Estimated by a model fitted to DFT

crystal; method; remark; separation work [J/m2]
cubic HfC (100) on fcc Pd (100); surrogate r²SCAN+rVV10; -; 3.22
tetragonal CdGeAs2 (110) on rhombohedral TlBiS2 (10-14); surrogate r²SCAN+rVV10; -; 0.65
tetragonal CrO2 (100) on tetragonal Ba2SnO4 (001); surrogate r²SCAN+rVV10; this method failed a lab check: work of separation; 0.62
hcp Er (10-10) on cubic RbF (100); surrogate r²SCAN+rVV10; this method failed a lab check: work of separation; 0.51
bcc Ta (111) on B2 PrMg (110); surrogate r²SCAN+rVV10; -; 2.81
Td-WTe2 (001) on β-Mo2N (001); surrogate r²SCAN+rVV10; -; 1.3
bcc W (110) on TaN (10-11) [P-6m2]; surrogate r²SCAN+rVV10; -; 4.74
P21/m TiS3(10-1) on R-3c GaF3(10-14); surrogate r²SCAN+rVV10; -; 0.49